## Fe1 Ni1 O6 Zn2 in #14
ML-r2SCAN+U results
net moment: 0.341 μB/atom

## Ba3 Ca1 Cu1 in #221
ML-r2SCAN results
Young's modulus: 20.2 GPa

## Au7 Zn1 in #225
ML-r2SCAN results
hydrostatic bulk modulus: 149 GPa

## Cd1 Cu1 Ge1 Li1 Se4 in #82
ML-r2SCAN+rVV10 results
gap slope with pressure: 59 meV/GPa

## AlTiPtSn in F-43m
ML-r2SCAN results
daylight through a 10 nm film: 22.8 %

## Ni2V2O7 in C2/m
ML-r2SCAN+U results
estimated least direct gap: 2.27 eV

## ordered Ba0.2Ca0.8Zr in #123
ML-r2SCAN results
density: 3.84 g/cm³

## CaLa2Cu2Be4 in Cmmm
ML-r2SCAN results
largest spin moment within a sphere: 0.12 μB

## Au1 H6 Mg1 Na1 in #216
ML-r2SCAN results
r2SCAN gap without the coupling: 2.67 eV

## Ag2GaBO4 in I-4
ML-r2SCAN results
hole Frohlich coupling: 4.7

## Ag1 Ga9 Os6 Pt15 Zr1 in #186
ML-r2SCAN results
permittivity at 633 nm (ε1): 0.9

## Ti5MnFe6Ni3Pt3 in C2
ML-r2SCAN results
lowest plasma frequency: 2.33 eV